Surrogate-model predictions

We ran surrogate r2SCAN+rVV10 on Im-3m Nb(110)/Fd-3m ZnAl2O4(110) (remark: this method failed a lab check: work of separation) and found that its work of separation is 2.36 J/m².

We ran surrogate r2SCAN+rVV10 on I41/amd Sn(101) on Fm-3m Co2MnSi(110) and found that its work of separation is 2.28 J/m².